- Ca3Ru2O7 in Ccce, O_{i} migration, path: the easiest: ML-r²SCAN on a learned potential's paths E_mig 1.17 eV
- YGaO3 in Pnma, Y migration by the vacancy mechanism, charge: 3, path: the easiest: ML-r²SCAN on a learned potential's paths E_mig 3.52 eV
- SRh4Th4 in P4_2/nmc, Th_{i} migration, path: the easiest: ML-r²SCAN on a learned potential's paths E_mig 0.87 eV
- Mg2TaO4 in C2221, O migration by the vacancy mechanism, charge: -2, path: the easiest: ML-r²SCAN+U on a learned potential's paths E_mig 1.39 eV
- ThCo4Pb in I-4m2, thorium vacancy (Va_{Th}) diffusion, path: the easiest: ML-r²SCAN on a learned potential's paths E_mig 1.66 eV
- Li7Mg3Si3BiTe8S6 in P-1, lithium vacancy (Va_{Li}) diffusion, ion charge: 1, path: the easiest: ML-HSE06 on a learned potential's paths E_mig 0.50 eV
- wurtzite-derived Zn3MoN4, zinc vacancy (Va_{Zn}) diffusion, ion charge: 2, path: the easiest: ML-r²SCAN on a learned potential's paths E_mig 1.21 eV
- SiS2 in P-3m1, sulfur vacancy (Va_{S}) diffusion, ion charge: -2, path: the easiest: ML-r²SCAN+rVV10 on a learned potential's paths E_mig 1.29 eV
- ZrRuP2 in Pbcn, Ru_{i} migration, path: the easiest: ML-r²SCAN on a learned potential's paths E_mig 1.18 eV
- Sb3P3N8 in P-1, antimony vacancy (Va_{Sb}) diffusion, ion charge: 2, path: the easiest: ML-r²SCAN on a learned potential's paths E_mig 1.81 eV
- As2Se3 in R-3m, arsenic vacancy (Va_{As}) diffusion, ion charge: 3, path: the easiest: ML-HSE06 on a learned potential's paths E_mig 0.84 eV
- Cd2BeTe3 in Cmc2_1, cadmium vacancy (Va_{Cd}) diffusion, ion charge: 1, path: the easiest: ML-r²SCAN+rVV10 on a learned potential's paths E_mig 0.78 eV
- Au in P6_3/mmc, gold vacancy (Va_{Au}) diffusion, path: the easiest: ML-r²SCAN on a learned potential's paths E_mig 0.50 eV
- AgCu2AsS4 in I-42m, Ag migration by the vacancy mechanism, charge: 1, path: the easiest: ML-r²SCAN on a learned potential's paths E_mig 0.75 eV
- NaNbO3 in R3c, Na_{i} migration, ion charge: 1, path: the easiest: ML-r²SCAN on a learned potential's paths E_mig 0.52 eV
- AgCd2AlS4 in Pmn2_1, Ag_{i} migration, ion charge: 1, path: the easiest: ML-HSE06 on a learned potential's paths E_mig 0.24 eV
- C13H14N2O3 in P-1, carbon vacancy (Va_{C}) diffusion, ion charge: 2, path: the easiest: ML-HSE06 on a learned potential's paths E_mig 1.01 eV
- Cu2HfIn in Fm-3m, Cu migration by the interstitial mechanism, path: the easiest: ML-r²SCAN on a learned potential's paths E_mig 0.08 eV
- Mo3Zn in Pm-3n, molybdenum vacancy (Va_{Mo}) diffusion, path: the easiest: ML-r²SCAN on a learned potential's paths E_mig 1.35 eV
- WB4 in R-3m, B migration by the vacancy mechanism, path: the easiest: ML-r²SCAN on a learned potential's paths E_mig 1.32 eV
- AlMg3 in Pm-3m, Mg_{i} migration, path: the easiest: ML-r²SCAN on a learned potential's paths E_mig 0.05 eV
- BaMgSn2Se6 in P2_1/c, Se_{i} migration, path: the easiest: ML-HSE06 on a learned potential's paths E_mig 0.56 eV
- Ba6Sr4Mg5U5O30 in Fm-3m, Mg_{i} migration, ion charge: 2, path: the easiest: ML-r²SCAN on a learned potential's paths E_mig 1.03 eV
- Ca3Ta2O8 in Cmce, oxygen vacancy (Va_{O}) diffusion, ion charge: -2, path: the easiest: ML-r²SCAN on a learned potential's paths E_mig 0.77 eV
- Pm2Cu2MoRu2O12 in P31m, O migration by the vacancy mechanism, charge: -2, path: the easiest: ML-r²SCAN on a learned potential's paths E_mig 0.79 eV
- HfAl6In2HgO16 in R3, oxygen vacancy (Va_{O}) diffusion, ion charge: -2, path: the easiest: ML-HSE06 on a learned potential's paths E_mig 1.15 eV
- CrP2 in P4_2/mnm, phosphorus vacancy (Va_{P}) diffusion, ion charge: -1, path: the easiest: ML-HSE06 on a learned potential's paths E_mig 0.91 eV
- SrGe4IrO11 in Amm2, strontium vacancy (Va_{Sr}) diffusion, ion charge: 2, path: the easiest: ML-r²SCAN on a learned potential's paths E_mig 2.44 eV
- KTi5N3O2 in P-4m2, oxygen vacancy (Va_{O}) diffusion, path: the easiest: ML-r²SCAN on a learned potential's paths E_mig 2.38 eV
- Zn4OSe3 in P-43m, selenium vacancy (Va_{Se}) diffusion, ion charge: 2, path: the easiest: ML-r²SCAN on a learned potential's paths E_mig 1.21 eV
- Ga8As7P in F-43m, Ga_{i} migration, ion charge: 3, path: the easiest: ML-HSE06 on a learned potential's paths E_mig 0.88 eV
- YZrPd4Al2 in P-6m2, zirconium vacancy (Va_{Zr}) diffusion, path: the easiest: ML-r²SCAN on a learned potential's paths E_mig 1.88 eV